Task: estimate the ML-HSE06 result for Al6ZnGeC2N6 (space group C2221).
Answer: electronic contribution to the dielectric constant 5.1

Task: estimate the ML-r2SCAN with HSE06 band edges result for a chlorine substitutional on oxygen in orthorhombic Nb₂MgO₆ (space group Pbcn) (remark: further charges may be stable).
Answer: trap level Et − Ev (+1/0) 3.9 eV

Q: What does ML-r2SCAN give for triclinic ZnKB₃O₆ (space group P1̄)?
A: The predicted band gap is 4.9 eV.

Task: estimate the ML-r2SCAN with HSE06 band edges result for Tl on Mg's site in Mg2CaWO6 (space group P21/c) (in the growth that favours it most) (remark: further charges may be stable).
Answer: formation energy for EF in the middle of the band gap 0.4 eV

Q: What does ML-r2SCAN+rVV10 give for Pnma Pt2Ge3(100) on F-43m GaSb(110) (remark: this method failed a lab check)?
A: The work of separation is 1.5 J m-2.

Q: What does ML-r2SCAN give for the (010) surface of Cs2S5 (space group Cmcm)?
A: The VBM depth below vacuum is 4.0 eV.

Q: What does ML-r2SCAN give for the Fe₃Pd/alumina interface (remark: a learned potential made the glass; this method failed a lab check)?
A: The effective gate work function φm,eff is 4.5 eV.

Q: What does ML-r2SCAN give for cubic RbSi (space group P4̄3n)?
A: The shear modulus G is 8 GPa.

Task: estimate the ML-HSE06+SOC result for In0.25Ga0.75As/In0.8125Ga0.1875As0.25P0.75 on InP(001) (remark: this method failed a lab check).
Answer: conduction band discontinuity ΔEc (positive if higher in In₀.₈₁₂₅Ga₀.₁₈₇₅As₀.₂₅P₀.₇₅) 0.2 eV

Task: estimate the ML-r2SCAN result for monoclinic V₂Ta₃Ge₄(113̄) (space group P2₁/c).
Answer: work function Φ 4.4 eV

Task: estimate the ML-r2SCAN+rVV10 with HSE06 band edges result for R-3c Ni3C(10-14) on Fm-3m Mg2Sn(111) (remark: this method failed a lab check).
Answer: Schottky barrier to the conduction band 0.1 eV

Q: What does ML-r2SCAN+U give for orthorhombic Bi₂V₈O₁₇ (space group Ibam)?
A: The predicted band gap is 0.5 eV.

Q: What does ML-r2SCAN with HSE06 band edges give for Na vacancy in NaZn(CO3)(OH) (space group Pmn21) (remark: further charges may be stable)?
A: The trap level Et − Ev (0/-1) is 1.7 eV.

Q: What does ML-r2SCANh give for rhombohedral ScLiS₂ (space group R3m) (remark: without LO-TO splitting)?
A: The top zone-centre optical mode is 373 cm-1.

Q: What does ML-r2SCAN give for Te and Se on each other's sites in PoTeSe (space group P213) (charge: 0)?
A: The ΔE for site exchange of a nearby atom pair is 0.2 eV.

Task: estimate the ML-r2SCAN+rVV10 with HSE06 band edges result for the rock salt-type lithium fluoride (001)/zinc(0001) interface.
Answer: Schottky barrier to the conduction band 5.9 eV

Task: estimate the ML-r2SCAN+U and HSE06 result for triclinic Fe₃DySeO₅F₆ (space group P1).
Answer: static dielectric constant 13

Task: estimate the ML-r2SCAN+rVV10 result for monoclinic AgHP₂O₄ (space group P2₁/c).
Answer: compression modulus 25 GPa

Q: What does ML-r2SCAN+U give for orthorhombic Ni₂Li₂RbO₄ (space group Cmc2₁)?
A: The shear modulus G is 28 GPa.

Q: What does ML-r2SCAN give for Ba2MnMg2As2O2 (space group Pm)?
A: The αV/3 at 300 K is 13 ppm/°C.

Q: What does ML-PBEsol give for HfCuGe2 (space group P4/nmm)?
A: The predicted band gap is 0.0 eV.

Task: estimate the ML-r2SCAN+rVV10 result for amorphous Ti₀.₄₈Zn₀.₂₉Ta₀.₂₃O₁.₈₂₅ (remark: a learned potential made the glass).
Answer: mass per unit volume 5.6 g/cm^3

Q: What does ML-HSE06 on a learned potential's paths give for potassium diffusing interstitially in orthorhombic TaCu₂KSe₄ (space group Ama2) (ion charge: 2, path: the easiest)?
A: The migration energy ΔEm is 0.3 eV.

Task: estimate the ML-r2SCAN result for the (11-24) surface of LaInAl4 (space group P6/mmm).
Answer: γ_surf 0.9 J m-2

Task: estimate the ML-r2SCAN+rVV10 result for orthorhombic NbTl₂KS₄ (space group Pmn2₁).
Answer: compression modulus 21 GPa

Task: estimate the ML-r2SCAN result for La2Rh5Cu5 (space group I-4m2).
Answer: unscreened plasma frequency 2.7 eV

Task: estimate the ML-DD-RSH-CAM result for a strontium-on-zinc antisite in tetragonal ZnSr₂As₂ (space group I4/mmm) (remark: further charges may be stable).
Answer: trap level Et − Ev (+1/0) 0.1 eV

Q: What does ML-r2SCAN+rVV10 give for two-layer LuCl₃ (remark: this method failed a lab check)?
A: The work of separation is 0.17 J m-2.

Q: What does ML-vdW-DF-cx give for rhombohedral Pt₃Se₄ (space group R3̄m)?
A: The predicted band gap is 0.0 eV.

Q: What does ML-r2SCAN give for ZrRuSi on InAs(110)?
A: The specific interfacial energy is 0.8 J m-2.

Task: estimate the ML-r2SCAN result for amorphous Al₀.₅Mg₀.₃₃Si₀.₁₇O₁.₄₂ (remark: a learned potential made the glass).
Answer: energy of formation (E_form) -3.0 eV atom⁻¹

Task: estimate the ML-r2SCAN result for hexagonal Y₃LaBaSi₃O₁₃ (space group P6₃).
Answer: compression modulus 127 GPa